Output of a DFT surrogate

Calculations on PbYCuS3 (Cmcm) with ML-DFT-r2SCAN yield a conduction-band effective mass of 0.67 m₀.
Calculations on ClH16N3O3Si10 (P-1) with ML-r2SCAN+rVV10 yield a conduction-band effective mass of 3.5 m₀.
Calculations on BiF3Mg (R3) with ML-HSE06 with spin-orbit coupling where it matters, over all directions yield a conduction-band effective mass of 0.60 m₀.
Calculations on FGeMgSm (P4/nmm) with ML-DFT-r2SCAN yield a conduction-band effective mass of 0.38 m₀.
With ML-r2SCAN+rVV10, we obtain for Ra3SrTe4 (Cmmm) a conduction-band effective mass of 0.38 m₀.
Calculations on F2PRh (P3m1) with ML-r2SCAN+rVV10 yield a conduction-band effective mass of 0.63 m₀.
Calculations on Cs4AgF5 (I4/m) with ML-DFT-r2SCAN yield a conduction-band effective mass of 0.62 m₀.
Calculations on O32P8Sb7Sc (Cm) with ML-DFT-r2SCAN yield a conduction-band effective mass of 2.66 m₀.
With ML-r2SCAN+rVV10, we obtain for AgSSbSe (R3m) a conduction-band effective mass of 0.32 m₀.
Calculations on AsCsO6Te (P312) with ML-DFT-r2SCAN yield a conduction-band effective mass of 0.57 m₀.
With ML-r2SCAN+rVV10, we obtain for LiBaAgGeS4 (I-4) a conduction-band effective mass of 0.44 m₀.
Calculations on TlSr2YBr8 (P2/m) with ML-r2SCAN+rVV10 yield a conduction-band effective mass of 1.75 m₀.
Calculations on zinc cyanamide (I-42d) with ML-DFT-r2SCAN yield a conduction-band effective mass of 0.72 m₀.
With ML-r2SCAN+rVV10, we obtain for Zn7BeSe8 (F-43m) a conduction-band effective mass of 0.148 m₀.
Calculations on FrAg(NO3)2 (C2/m) with ML-DFT-r2SCAN yield a conduction-band effective mass of 3.1 m₀.
Calculations on Cs2O4PbPu (P2/m) with ML-r2SCAN+rVV10 yield a conduction-band effective mass of 8.0 m₀.
Calculations on Li9S4Se9W2Y3 (R-3) with ML-HSE06 with spin–orbit coupling yield a conduction-band effective mass of 1.65 m₀.
With ML-r2SCAN+rVV10, we obtain for Br8CsGa2ITh (Pnnm) a conduction-band effective mass of 12.7 m₀.
With ML-DFT-r2SCAN, we obtain for As3K3LiO12Ta (Cmcm) a conduction-band effective mass of 1.06 m₀.
With ML-DFT-r2SCAN, we obtain for Gd3CrCuS7 (P63) a conduction-band effective mass of 3.7 m₀.
With ML-DFT-r2SCAN, we obtain for Pb4HgF10 (R-3m) a conduction-band effective mass of 1.47 m₀.
With ML-r2SCAN+rVV10, we obtain for AgI2Tl (C2/m) a conduction-band effective mass of 0.43 m₀.
With ML-r2SCAN+rVV10, we obtain for Cl8In2RbTa (Pmn2_1) a conduction-band effective mass of 3.8 m₀.
Calculations on CrSO4 (Cmcm) with ML-r2SCAN+U yield a conduction-band effective mass of 2.26 m₀.